Predictions of a model fitted to DFT for materials that may not exist.

With ML-r²SCAN with hybrid band edges, we obtain for a GaN channel with an a-Ta$_{0.7}$La$_{0.3}$O$_{1.89}$N$_{0.21}$ dielectric (remark: a learned potential made the glass; this method failed a lab check) a conduction band offset (insulator minus the semiconductor) of 1.31 eV.
With ML-r²SCAN, we obtain for Zr$_2$Mg [No. 140] an electron-phonon resistivity at 300 K of 75 micro-ohm cm.